Machine-learning estimates, not calculations

{"compound": "trigonal SrSb2O6(10-12) deposited on cubic PbTe(100)", "method": "estimated r²SCAN+rVV10", "work of separation [J/m²]": 0.58}
{"compound": "orthorhombic BaPd(010) deposited on B1 NaI(100)", "method": "estimated r²SCAN+rVV10", "remark": "this method failed a lab check: work of separation", "work of separation [J/m²]": 0.42}
{"compound": "tetragonal Zr2Ni(101) deposited on orthorhombic Ta5B6(010)", "method": "estimated r²SCAN+rVV10", "work of separation [J/m²]": 4.78}
{"compound": "Be(0001)/TiO2(101) (rutile type) interface", "method": "estimated r²SCAN+rVV10", "remark": "this method failed a lab check: a work of adhesion's change between two substrates", "work of separation [J/m²]": 1.67}
{"compound": "orthorhombic NiFe2O4(100) [spinel (110)] deposited on cubic MgAl2O4(110)", "method": "estimated r²SCAN+rVV10", "work of separation [J/m²]": 4.58}
{"compound": "Pbcn Mo2C(111) on Cmcm CrB(111)", "method": "estimated r²SCAN+rVV10", "work of separation [J/m²]": 4.13}
{"compound": "P-3m1 Ta2C(0001) on Pm-3m PdCu3(100)", "method": "estimated r²SCAN+rVV10", "work of separation [J/m²]": 4.8}
{"compound": "zinc-blende ZnTe(100) deposited on spinel ZnRh2O4(100)", "method": "estimated r²SCAN+rVV10", "work of separation [J/m²]": 1.76}
{"compound": "cubic MgAu(110) deposited on perovskite LaLuO3(100)", "method": "estimated r²SCAN+rVV10", "remark": "this method failed a lab check: work of separation", "work of separation [J/m²]": 1.4}
{"compound": "Pm-3m CsCl(110) on P42/mnm Bi2MgO6(110)", "method": "estimated r²SCAN+rVV10", "work of separation [J/m²]": 0.6}
{"compound": "orthorhombic Te2SO7(010) deposited on tetragonal PbTiO3(100)", "method": "estimated r²SCAN+rVV10", "work of separation [J/m²]": 0.23}
{"compound": "monoclinic InTaO4(010) deposited on monoclinic TaON(100)", "method": "estimated r²SCAN+rVV10", "work of separation [J/m²]": 2.04}
{"compound": "cubic Fe(110) deposited on hexagonal Nb3Se4(10-10)", "method": "estimated r²SCAN+rVV10", "work of separation [J/m²]": 1.99}
{"compound": "bcc Cr(100) deposited on tetragonal InPS4(100)", "method": "estimated r²SCAN+rVV10", "remark": "this method failed a lab check: work of separation", "work of separation [J/m²]": 2.16}
{"compound": "tetragonal SrMoO4(001) deposited on orthorhombic Bi2GeO5(100)", "method": "estimated r²SCAN+rVV10", "work of separation [J/m²]": 1.07}
{"compound": "L12 CuAu3(100) deposited on stannite Cu2CdSnTe4(001)", "method": "estimated r²SCAN+rVV10", "remark": "this method failed a lab check: work of separation", "work of separation [J/m²]": 1.36}
{"compound": "TiN(001) on Nb2C(01−11) (anti-CdI2 structure)", "method": "estimated r²SCAN+rVV10", "remark": "this method has passed no lab check, and failed one on pairs that react", "work of separation [J/m²]": 2.9}
{"compound": "hexagonal SrPd5(0001) deposited on hexagonal MoS2(0001)", "method": "estimated r²SCAN+rVV10", "remark": "this method failed a lab check: work of separation", "work of separation [J/m²]": 1.59}
{"compound": "cubic NbO(100) deposited on monoclinic Co2Al9(001)", "method": "estimated r²SCAN+rVV10", "work of separation [J/m²]": 3.66}
{"compound": "I-42d CuGaSe2(110) on Fddd RuGa2(010)", "method": "estimated r²SCAN+rVV10", "work of separation [J/m²]": 1.34}
{"compound": "Pm-3m ErMg(111) on P63/mmc Ti3AlC2(0001)", "method": "estimated r²SCAN+rVV10", "work of separation [J/m²]": 3.34}
{"compound": "MoSi2-type TaNi2(112) deposited on cubic ScAl3(100)", "method": "estimated r²SCAN+rVV10", "work of separation [J/m²]": 4.3}
{"compound": "I4/mcm SrS2(001) on Pm-3m KZnF3(100)", "method": "estimated r²SCAN+rVV10", "work of separation [J/m²]": 0.99}
{"compound": "β′-TaRu(111) deposited on rhombohedral NaScO2(10-14)", "method": "estimated r²SCAN+rVV10", "remark": "this method failed a lab check: work of separation", "work of separation [J/m²]": 1.4}